According to ML-r2SCAN meta-GGA, Ge3NpPu2O9 (C2/m) has a distance to the next valence band of its spin of 0.10 eV.

According to ML-r2SCAN+rVV10, OsBr2F2 (Cmmm, #65) has a distance to the next valence band of its spin of 0.10 eV.

At the ML-r2SCAN+rVV10 level, the silver osmium oxide Ag4OsO4 (I4/m, #87) shows a distance to the next valence band of its spin of 0.06 eV.

At the ML-r2SCAN+U+rVV10 level, ordered MnI0.5BrCl0.5 (Pmn21, #31) shows a distance to the next valence band of its spin of 0.02 eV.

At the ML-r2SCAN meta-GGA level, RuLa2Sr4SbO12 (C2/m, #12) shows a distance to the next valence band of its spin of 0.05 eV.

According to ML-r2SCAN+U, the cesium vanadium fluoride Cs2VF4 (I4/mmm, #139) has a distance to the next valence band of its spin of 0.00 eV.

At the ML-r2SCAN meta-GGA level, FeLa2S2Se2 (Cmc21, #36) shows a distance to the next valence band of its spin of 0.36 eV.

According to ML-r2SCAN meta-GGA, the samarium chromium sulfide SmCrS3 (Pnma, #62) has a distance to the next valence band of its spin of 0.04 eV.

According to ML-r2SCAN+U, the calcium tin molybdenum oxide Ca3Sn2MoO9 (C2/m, #12) has a distance to the next valence band of its spin of 0.03 eV.

According to ML-r2SCAN+U, CuTi16V7O40 (P-1) has a distance to the next valence band of its spin of 0.02 eV.

According to ML-r2SCAN+U, Ni2Hg2SeF6 (Fd-3m, #227) has a distance to the next valence band of its spin of 0.01 eV.

According to ML-r2SCAN+U, the manganese aluminum tungsten oxide MnAl2WO8 (Cmmm, #65) has a distance to the next valence band of its spin of 0.37 eV.

According to ML-r2SCAN meta-GGA, the calcium molybdenum titanium oxide CaMoTiO6 (C2, #5) has a distance to the next valence band of its spin of 0.03 eV.

According to ML-r2SCAN+U, manganese(III) fluoride (C2/c, #15) has a distance to the next valence band of its spin of 0.39 eV.

According to ML-r2SCAN meta-GGA, Pa3NpLa8Li4Se24 (I-42m, #121) has a distance to the next valence band of its spin of 0.02 eV.

At the ML-r2SCAN+U level, the barium copper uranium oxide Ba2CuUO6 (I4/m, #87) shows a distance to the next valence band of its spin of 0.19 eV.

According to ML-r2SCAN+rVV10, KGdMnSe3 (Cmcm) has a distance to the next valence band of its spin of 0.00 eV.

At the ML-r2SCAN+U level, the manganese hafnium tin oxide MnHfSnO6 (R-3m, #166) shows a distance to the next valence band of its spin of 0.12 eV.

At the ML-r2SCAN+U level, V4Mn2Te4O21 (P-1, #2) shows a distance to the next valence band of its spin of 0.08 eV.

At the ML-r2SCAN+rVV10 level, CuH4P2S4 (P21/c, #14) shows a distance to the next valence band of its spin of 0.00 eV.

According to ML-r2SCAN meta-GGA, the silver ruthenium fluoride AgRuF6 (Cc, #9) has a distance to the next valence band of its spin of 0.01 eV.

According to ML-r2SCAN+U+rVV10, the nickel iron chloride NiFe2Cl6 (P21, #4) has a distance to the next valence band of its spin of 0.02 eV.

At the ML-r2SCAN+U level, rubidium nickel chloride (P63/mmc, #194) shows a distance to the next valence band of its spin of 0.00 eV.

According to ML-r2SCAN+U, the niobium manganese oxide Nb2MnO6 (P42/mnm, #136) has a distance to the next valence band of its spin of 0.01 eV.

At the ML-r2SCAN+U+rVV10 level, the cerium tungsten oxide Ce2W3O12 (C2/c, #15) shows a distance to the next valence band of its spin of 0.00 eV.

According to ML-r2SCAN+U, the zinc manganese vanadium oxide ZnMn2VO6 (C2/c, #15) has a distance to the next valence band of its spin of 0.03 eV.

According to ML-r2SCAN+U, the iron ruthenium molybdenum oxide FeRuMoO6 (P42nm, #102) has a distance to the next valence band of its spin of 0.01 eV.

At the ML-r2SCAN+U level, Ti2Mn2La3SrO12 (C2, #5) shows a distance to the next valence band of its spin of 0.49 eV.

According to ML-r2SCAN+U, Co7O12P2 (Imma, #74) has a distance to the next valence band of its spin of 0.01 eV.

According to ML-r2SCAN+rVV10, the cesium copper neptunium telluride Cs2Cu2NpTe4 (C2/m, #12) has a distance to the next valence band of its spin of 0.17 eV.

At the ML-r2SCAN+U level, the cesium lanthanum cerium oxide Cs3La2CeO6 (C2/m, #12) shows a distance to the next valence band of its spin of 2.22 eV.

According to ML-r2SCAN+U, Tl12Pu5Na2Cs2Cl33 (R-3, #148) has a distance to the next valence band of its spin of 0.02 eV.